Estimates, from a fitted model

For each compound: ML-estimated total thermal conductivity [W/(m K)]; ML-estimated melting point [K]; ML-estimated atomic volume [Å³]; ML-estimated Debye temperature [K]
Si$_{7}$Ag$_{3}$Sn is 4.36, 1012, 19.3, 340
Cs4PtCl6 is 0.465, 819, 35, 130
LuYbYErGe$_{4}$O$_{14}$ is 3.20, 1978, 13.2, 440
Fe$_{2}$EuSbP is 2.83, 1394, 18.7, 260
V$_{3}$Te$_{5}$Sb$_{2}$ is 1.57, 1217, 25, 210
Hf$_{3}$Sb$_{2}$Te$_{3}$S$_{6}$ is 1.43, 1344, 26, 200
Y$_{0.5}$Er$_{1.5}$S$_{3}$ is 1.75, 1844, 23, 280
Br$_{2}$Cl$_{3}$IrLiRb is 0.70, 688, 27, 140
AuP2 is 2.69, 1115, 18.6, 280
Cd$_{0.7}$Zn$_{0.3}$Te is 2.57, 1291, 32, 180
Ag$_{9}$TlS$_{5}$ is 0.219, 992, 20, 150
Cd$_{3}$B$_{4}$O$_{9}$ is 5.2, 1502, 10.9, 430
Ce3Ga5O12 is 4.08, 1972, 12.8, 470
PbPt$_{2}$In$_{2}$Sc$_{3}$Ca is 11.5, 1579, 21, 230
Nb$_{0.96}$GaFe$_{2}$Si$_{0.04}$ is 12.9, 1783, 13.0, 490
iodine(III) oxide is 1.93, 614, 18.2, 200
MnSbO is 7.0, 1215, 17.9, 260
Sr$_{3}$Sn$_{2}$As$_{4}$ is 1.30, 1395, 29, 240
cesium trifluorozincate is 2.01, 991, 17.1, 270
Ag$_{5}$Ti$_{3}$RbSe$_{6}$S$_{3}$ is 0.340, 1096, 23, 180